Estimates from a network trained on simulations for known or invented materials (not simulated directly)

[ML-r2SCAN] Ba₄Mg₈Cu₂NiPd in P4/mmm: E_coh = 2.49 eV atom⁻¹
[ML-r²SCAN+rVV10] Mg7CdTe4Se4 in R-3m: E_coh = 3.32 eV atom⁻¹
[ML-r2SCAN] NiB₄₈P₈ in Pnn2: E_coh = 5.93 eV atom⁻¹
[ML-r2SCAN] wurtz-stannite Li₂CdGeO₄: E_coh = 4.36 eV atom⁻¹
[ML-r2SCAN] Rb₂Sn₂O₅ in P1̄: E_coh = 4.22 eV atom⁻¹
[ML-r2SCAN] CaAl₂Se₄ in Imma: E_coh = 4.08 eV atom⁻¹
[ML-r2SCAN] MgSnPo in I4/mmm: E_coh = 2.61 eV atom⁻¹
[ML-r2SCAN] Na₂Be₂B₁₂O₂₁ in C2/c: E_coh = 6.50 eV atom⁻¹
[ML-r2SCAN] Hf₁₀Ga₃N₆ in Pm: E_coh = 6.72 eV atom⁻¹
[ML-r2SCAN] Tb3MoB7 in Cmcm: E_coh = 6.28 eV atom⁻¹
[ML-r2SCAN] ScHfAl6 in P4/mmm: E_coh = 4.47 eV atom⁻¹
[ML-r2SCAN] CaLaSc₂O₆ in I4/mmm: E_coh = 6.48 eV atom⁻¹